Estimates, from a fitted model

For each compound: ML-estimated Poissons ratio; ML-estimated atomic volume Ω [Å³]; ML-estimated bulk modulus [gigapascals]; ML-estimated highest phonon frequency [cm-1]; ML-estimated θ_D [kelvins]
CuFe6O10 | 0.33, 10.21, 196, 683, 540
C2Mn3Si | 0.23, 10.00, 177, 725, 630
La0.53Ho2.47NbSe7 | 0.27, 23.5, 69, 262, 240
CeNi2AsO | 0.31, 14.69, 119, 421, 290
SeF6 | 0.28, 14.77, 6.9, 836, 150
Os0.05Kr0.95 [Fm-3m, cubic] | 0.27, 43.1, 4.61, 166, 81
Li3Bi3Rh2F18 | 0.30, 12.98, 53, 598, 290
CrCu2 | 0.32, 12.49, 128, 262, 370
NaSb3Br10 | 0.30, 33.1, 13.2, 214, 120
PbSe3F16 | 0.31, 15.74, 14.7, 709, 170
YAl2.92Si0.08 | 0.23, 19.53, 78, 345, 460
TiNbCI [Fm-3m, cubic] | 0.26, 17.22, 83, 720, 300
Al0.2Sb0.8 | 0.27, 28.7, 44.2, 251, 210
Rb2CuH4O4 | 0.32, 13.07, 27.5, 2982, 260
B7Mo4Ir9Ru2 | 0.33, 11.71, 323, 583, 350
CsZn5SiAs2P3 | 0.24, 21.4, 52, 429, 290
Co3N | 0.32, 9.86, 207, 613, 430
LiBr0.96I0.04 | 0.26, 21.4, 25.7, 181, 250
Yb0.75Ce0.25 | 0.21, 39.9, 17.0, 130, 120
Mn5Si0.14P0.86B2 | 0.21, 10.02, 173, 666, 580
Ba0.92Ni4Sb2.5Sn9.5 [Im-3] | 0.28, 22.6, 84, 212, 250
LiSrAsO4 [P31c, trigonal] | 0.27, 13.45, 68, 911, 410
HfAlBrN2 | 0.26, 15.84, 73, 823, 330
NiPd2 | 0.34, 13.58, 184, 251, 320